Machine-learning estimates for real and hypothetical materials (not first-principles results):

Compound & Space group & Case & Functional & Occupied surface-state energy referenced to the valence band top [eV] \\
\hline
Sr$_6$(O$_2$)$_7$(010) surface & P-1, No. 2 & - & ML-r2SCAN & 0.218 \\
Cs3Al2F9 & P63/mmc & (10-11) surface & ML-r2SCAN & 0.422 \\
BaSr$_3$Co$_8$Ge$_8$S$_{32}$(20-21) surface & P6$_3$/mmc, No. 194 & - & ML-r2SCAN & 0.386 \\
NaLi3(NH2)4 & I-4 & (100) surface & ML-r2SCAN & 0.238 \\
ordered Mg$_{0.125}$Zn$_{0.875}$O(100) surface & F-43m, No. 216 & - & ML-r2SCAN & 0.210 \\
Al$_7$PdIrO$_8$(110) surface & F-43m, No. 216 & - & ML-r2SCAN & 0.319 \\
Mg$_2$AsN$_3$(110) surface & Cmc2$_1$, No. 36 & - & ML-r2SCAN & 0.232 \\
Ba$_2$SrWO$_6$(100) surface & Fm-3m, No. 225 & - & ML-r2SCAN & 0.367 \\